- FeIF4 (P21/c): ML-r2SCAN K<sub>0</sub> 28 GPa
- BCuO<sub>5</sub>Sb (C2/c): ML-r2SCAN K<sub>0</sub> 175 GPa
- CsAgAl2Br8 (P-3): ML-r2SCAN+rVV10 K<sub>0</sub> 14 GPa
- Na<sub>2</sub>S<sub>2</sub>SeSi (Cmc2<sub>1</sub>): ML-r2SCAN+rVV10 K<sub>0</sub> 30 GPa
- AuF<sub>7</sub>SnSr (P2/m): ML-r2SCAN K<sub>0</sub> 43 GPa
- Co4Sn3Ge3Rh2 (I4/m): ML-r2SCAN K<sub>0</sub> 145 GPa
- As<sub>2</sub>Cd<sub>5</sub>I<sub>4</sub> (Fddd): ML-r2SCAN+rVV10 K<sub>0</sub> 26 GPa
- MgPt<sub>2</sub>Si<sub>2</sub>Sr<sub>2</sub>Ti<sub>5</sub>Y<sub>2</sub> (P1): ML-r2SCAN K<sub>0</sub> 69 GPa